Approximate values: calculated results with some random noise added.

System: Mg on Ga's site next to interstitial H in β-Ga2O3 (C2/m); functional: approximate HSE06 hybrid DFT; pairing energy (isolated defects minus complex) for Mg$_{\mathrm{Ga}}^{0}$ + H$_{\mathrm{i}}^{+1}$ -> (Mg$_{\mathrm{Ga}}$-H$_{\mathrm{i}}$)$^{+1}$: 0.29 eV.
System: GaAs0.9375Sb0.0625/In0.375Al0.25Ga0.375As on In0.125Al0.875As(001); functional: approximate HSE06 + spin-orbit coupling; CBO (In$_{0.375}$Al$_{0.25}$Ga$_{0.375}$As − GaAs$_{0.9375}$Sb$_{0.0625}$): about 0.0 eV.
In this work, the CBO (BiOCl − WS$_2$) for a bilayer with BiOCl on top of WS$_2$ at the approximate r2SCAN+rVV10 with HSE06 band edges level is -0.6 eV.
Note that the approximate r2SCAN+rVV10 with HSE06 band edges VBO (BiI$_3$ − SnS$_2$) for a bilayer with SnS$_2$ on top of BiI$_3$ (remark: this method failed a lab check: barrier for holes) is about 0.6 eV.
Method: approximate r2SCAN+rVV10; property: energy per unit area to separate the interface into unrelaxed slabs; structure: the PtS$_2$ monolayer/Al(111) interface; value: about 0.7 J/m².
For a system consisting of silicon contacted by amorphous Ti$_{0.50}$Si$_{0.50}$ (sample 1) with Al in place of Si at site 2 of plane 3 (4 neighboring Si atoms), the approximate HSE06 + spin-orbit coupling dopant segregation energy referenced to the bulk is about -0.64 eV.
We report the approximate r2SCAN meta-GGA highest transition state energy for dopant hopping for migration of the F$_{\mathrm{O}}$–V$_{\mathrm{O}}$ pair in magnesium oxide (MgO) (1+ charge state) (remark: At the highest saddle the closed shell isn't the lowest electronic state) as about 3.75 eV.
Modelling ScAu on ZnO(000$\bar{1}$) (remark: this method failed its lab check) with approximate r2SCAN with HSE06 band edges, one finds that the barrier height Φ$_{Bp}$ is about 2.48 eV.
The approximate HSE06 hybrid DFT E$_{mig}$ along [0 0 1] for In migration by the interstitial mechanism in Si3N4 (P63/m, β-phase, charge +1) is 0.30 eV.
